Estimates, from a fitted model

# ML-estimated longitudinal sound speed [km/s]; ML-estimated volume per atom [Å³/atom]; ML-estimated Young's modulus [GPa]; ML-estimated shear modulus [GPa]
BaCuSb | 3.91 29 76 31.4
Pr2Mg6Te4O19 | 6.1 12.1 167 66
Au3TmC2 (gold thulium carbide) | 3.62 16.0 108 40.2
intermetallic Mg3W2 | 4.69 18.6 132 52
Fe9S31 (iron sulfide) | 6.1 17.1 122 49.7
TiFeMo | 6.1 14.2 225 82
Ca2.99Mg0.01Yb1.94Al0.06Si3O12 | 7.0 12.3 180 69
YAsPt | 4.37 19.9 133 49.9
RhSi2 | 6.4 14.7 135 49.0
CsSnO3 | 4.06 18.4 69 26.6
RbAgS (rubidium silver sulfide) | 3.00 27 31.5 12.2
LuNi0.9Co0.1Sb (lutetium nickel cobalt antimonide) | 4.46 20 151 62
Ti5Ru2B7 (titanium ruthenium boride) | 9.1 10.1 448 185
Zr0.5Ti0.5CoSb (zirconium titanium cobalt antimonide) | 5.5 17.8 194 78
V2Cr4W | 6.2 13.1 246 93
K8Zn13.64Cu4.36Sb28 (potassium zinc copper antimonide) | 3.39 29 46.0 18.1